Machine-learning estimates, not calculations

Crystal; Symmetry; System; Theory; Result
3C-SiC; -; pair made of Ge substituting for Si and a Be interstitial; ML-predicted HSE; E_bind ((Ge_Si–Be_i)^{2+} from Ge_Si^{0} + Be_i^{2+}, positive = bound) 0.13 eV
wurtzite GaN; P6_3mc; pair made of Li substituting for Ga and a Ni interstitial; ML-estimated HSE; E_bind ((Li_Ga–Ni_i)^{0} from Li_Ga^{-} + Ni_i^{+}, positive = bound) 2.98 eV
m-HfO2; -; pair made of Ba substituting for Hf and K substituting for Hf; ML-estimated HSE; E_bind (neutral pair from neutral constituents, positive = bound) 1.95 eV
diamond-cubic Ge; Fd-3m; Ga on Ge's site next to Li on Ge's site; ML-HSE; E_bind (neutral pair from neutral constituents, positive = bound) 0.47 eV
beta-Si3N4; P6_3/m; pair made of Se substituting for N and a vacant N site; estimated HSE; E_bind (Fermi energy at the conduction band edge, positive = bound) 1.01 eV
rhombohedral AlLaO3; -; pair made of Se substituting for O and a vacant Al site; ML-estimated HSE; E_bind ((Se_O–Va_Al)^{-} from Se_O^{2+} + Va_Al^{3-}, positive = bound) 3.03 eV
wurtzite AlN; P63mc; Mn on Al's site next to Nb on Al's site; surrogate HSE; E_bind ((Mn_Al–Nb_Al)^{2+} from Mn_Al^{0} + Nb_Al^{2+}, positive = bound) 0.21 eV
rutile (TiO2); -; pair made of Si substituting for Ti and Zn substituting for Ti; estimated HSE; E_bind ((Si_Ti–Zn_Ti)^{2-} from Si_Ti^{0} + Zn_Ti^{2-}, positive = bound) 0.14 eV
c-BN; -; pair made of a Cu interstitial and a Ni interstitial; estimated HSE; E_bind (neutral pair from neutral constituents, positive = bound) 1.44 eV
Si-I; -; pair made of a vacancy and a Mn interstitial; ML-estimated HSE; E_bind (neutral pair from neutral constituents, positive = bound) 3.11 eV
α-Al2O3; -; pair made of Be substituting for Al and Sr substituting for Al; surrogate HSE; E_bind (neutral pair from neutral constituents, positive = bound) 1.43 eV
beta-Ga2O3; C2/m; Br on O's site next to Nb on Ga's site; ML-estimated HSE; E_bind ((Br_O–Nb_Ga)^{2+} from Br_O^{+} + Nb_Ga^{+}, positive = bound) -0.55 eV